Calculated results with some random noise added

compound; space group; system; theory; binding energy (positive if they attract) (Ge_In(+1) + N_O(-1) → Ge_In–N_O(0)) [eV]
bixbyite indium(III) oxide; Ia-3; Ge–N defect pair (Ge_In–N_O); approximate HSE; 0.62